A machine-learned model estimated all of the following values to approximate the stated functional; they are not calculations or measurements. Some random noise has been added.

In surrogate HSE06, the association energy for neutral pair from neutral constituents (positive if bound) associated with a defect pair of a vacant arsenic site and a sodium substitutional on boron in zinc-blende boron arsenide is 3.4 eV.
Next is Nb (110) in contact with Ta2B (101) across an interface containing a sheet density of 1.1e15 zirconium atoms per cm² (remark: this method has passed no lab check, and failed one on pairs that react), where surrogate r²SCAN+rVV10 puts the interfacial work of separation (both surfaces relaxed, impurity retained by the one that binds it more strongly) at about 3.4 J/m².
For the hydrogen-zinc pair (H(i)–Zn(Si)) in zinc-blende Si0.5Ge0.5 (chemically ordered alloy), the surrogate HSE06 pairing energy for neutral defects (> 0 is attractive) is 1.7 eV.
We consider the Pt (001)/IrO2 (110) interface with 8.0e14 nitrogen atoms per square centimetre (remark: this method has passed no lab check, and failed one on pairs that react), for which the surrogate r²SCAN+rVV10 relaxed separation work is about 1.2 J/m².
The surrogate r2SCAN number for the segregation energy (best interface site versus semiconductor bulk, negative values favour pile-up) of the manganese interstitial located at the Si (110)/TaV2 boundary (remark: an idealized interface) is -4.16 eV.
Surrogate r2SCAN predicts the interfacial work of separation for Ga (010) on WSi2 (101) with 13.6 atoms of chlorine per square nanometre between them (remark: not checked against measurements) to be about 1.30 J/m².
We consider the S_i defect held at a complex of one vacancy and four Te on adjoining lattice sites in diamond cubic silicon (Fd3̄m, No. 227), for which the surrogate HSE06 attachment energy (one extra neutral interstitial joining a neutral cluster, positive if bound) is 0.5 eV.
Next is the Na_i-Hf_i associate in zinc-blende ZnTe, where surrogate HSE06 puts the Eb (neutral pair from neutral constituents, positive means attraction) at about 0.4 eV.
Here the overall binding energy for a single PAs3V defect in Si (remark: all defects neutral) is given by surrogate HSE06 as 6.68 eV.
The binding energy (positive if they attract) (between neutral defects) for a nearest-neighbor Sn_W–Nbᵢ pair in tungstenite (WS₂) (#194), according to surrogate HSE06, is 1.9 eV.
Surrogate HSE06 binding energy (isolated defects minus complex) for neutral pair from neutral constituents for Cu on Ge's site next to Li on Si's site in zinc-blende SiGe (F-43m, an ordered alloy): 1.2 eV.
In the case of the (N(Si) + Nb(Ge)) complex in zinc-blende Si0.5Ge0.5 (ordered alloy structure), the pair binding energy for neutral pair from neutral constituents (positive = bound) from surrogate HSE06 is 2.0 eV.
Q: What is the surrogate HSE06 defect-defect binding energy for substitutional germanium on the W site with an extra hafnium atom on the monolayer as its nearest neighbour in 1L WSe2 (remark: all defects neutral)? A: 3.0 eV.
